These calculated values have been blurred a little, so none is exact

compound  case  theory  binding energy (positive if they attract) (S_O(+4) + Ti_Hf(0) → S_O–Ti_Hf(+4)) [eV]
monoclinic HfO2  S on O's site next to Ti on Hf's site  approximate HSE06  1.74